Estimated by a model fitted to DFT

Crystal  System  Theory  Remark  Charge transition level (+4/+2) below the conduction band minimum [eV]
hexagonal La2O3  Lu on La's site next to Si on O's site  ML-estimated HSE06  shallow levels aren't counted  2.57